Estimates from a network trained on simulations for possibly hypothetical materials (not simulated directly)

We ran ML-r2SCAN with HSE06's shift on amorphous Hf<sub>0.7</sub>Si<sub>0.2</sub>Ge<sub>0.1</sub>O<sub>2</sub> (remark: a learned potential made the glass; this method failed a lab check) and found that its predicted Tauc gap is 5.59 eV. When amorphous Sb14S43Te43 is calculated with ML-r2SCAN with HSE06's shift (remark: a learned potential made the glass; this method failed a lab check), the predicted Tauc gap is 0.73 eV. We ran ML-r2SCAN with HSE06's shift on amorphous Ge53Si11Se29Te7 (remark: a learned potential made the glass; this method failed a lab check) and found that its predicted Tauc gap is 0.65 eV. When amorphous Si<sub>0.58</sub>Ti<sub>0.42</sub>O<sub>2</sub> is calculated with ML-r2SCAN with HSE06's shift (remark: a learned potential made the glass; this method failed a lab check), the predicted Tauc gap is 4.64 eV. We ran ML-r2SCAN with HSE06's shift on amorphous Al<sub>2</sub>O<sub>3</sub>-In<sub>2</sub>O<sub>3</sub>-SnO<sub>2</sub> (29.5 mol% Al<sub>2</sub>O<sub>3</sub> and 25.6 mol% In<sub>2</sub>O<sub>3</sub>, balance SnO<sub>2</sub>) (remark: a learned potential made the glass; this method failed a lab check) and found that its predicted Tauc gap is 2.85 eV. When amorphous S<sub>10</sub>Sb<sub>26</sub>Te<sub>64</sub> is calculated with ML-r2SCAN with HSE06's shift (remark: a learned potential made the glass; this method failed a lab check), the predicted Tauc gap is 0.59 eV. We ran ML-r2SCAN with HSE06's shift on amorphous Ge80B20 oxynitride with 20% N (remark: a learned potential made the glass; this method failed a lab check) and found that its predicted Tauc gap is 4.07 eV. When amorphous La<sub>2</sub>O<sub>3</sub>-MgO (46.2 mol% MgO, balance La<sub>2</sub>O<sub>3</sub>) is calculated with ML-r2SCAN with HSE06's shift (remark: a learned potential made the glass; this method failed a lab check), the predicted Tauc gap is 4.90 eV. When amorphous Nb<sub>2</sub>O<sub>5</sub>-HfO<sub>2</sub> (49.3 mol% Nb<sub>2</sub>O<sub>5</sub>, balance HfO<sub>2</sub>) is calculated with ML-r2SCAN with HSE06's shift (remark: a learned potential made the glass; this method failed a lab check), the predicted Tauc gap is 4.26 eV. We ran ML-r2SCAN with HSE06's shift on amorphous Ba77Si23 oxide (remark: a learned potential made the glass; this method failed a lab check) and found that its predicted Tauc gap is 4.37 eV. We ran ML-r2SCAN with HSE06's shift on amorphous Si81Al15B4 oxynitride with 18% N (remark: a learned potential made the glass; this method failed a lab check) and found that its predicted Tauc gap is 6.00 eV. When amorphous Ag<sub>5</sub>Sb<sub>71</sub>Se<sub>13</sub>Te<sub>11</sub> is calculated with ML-r2SCAN with HSE06's shift (remark: a learned potential made the glass; this method failed a lab check), the predicted Tauc gap is 0.27 eV. We ran ML-r2SCAN with HSE06's shift on amorphous Zr<sub>0.91</sub>Al<sub>0.09</sub>O<sub>1.955</sub> (remark: a learned potential made the glass; this method failed a lab check) and found that its predicted Tauc gap is 5.11 eV. We ran ML-r2SCAN with HSE06's shift on amorphous Ni60Hf33Nb7 oxide (remark: a learned potential made the glass; this method failed a lab check) and found that its predicted Tauc gap is 4.28 eV. We ran ML-r2SCAN with HSE06's shift on amorphous SnO<sub>2</sub>-MgO-Ga<sub>2</sub>O<sub>3</sub> (21.7 mol% MgO and 8.7 mol% Ga<sub>2</sub>O<sub>3</sub>, balance SnO<sub>2</sub>) (remark: a learned potential made the glass; this method failed a lab check) and found that its predicted Tauc gap is 2.58 eV. We ran ML-r2SCAN with HSE06's shift on amorphous Si74Ge16Y5La5 oxide (remark: a learned potential made the glass; this method failed a lab check) and found that its predicted Tauc gap is 6.22 eV.